At the ML-r2SCAN+rVV10 level, H28C30N3ClO4 (P1) shows a vibrational Helmholtz free energy at 50 K of 208.4 meV per atom.
According to ML-r2SCAN, Ba2Gd2Sc2Zn3O11 (P2221) has a vibrational Helmholtz free energy at 50 K of 53.7 meV per atom.
At the ML-r2SCAN+rVV10 level, TiTe2 (P-3m1) shows a vibrational Helmholtz free energy at 50 K of 24.0 meV per atom.
According to ML-r2SCAN, ScWN3 (P21/m) has a vibrational Helmholtz free energy at 50 K of 77.1 meV per atom.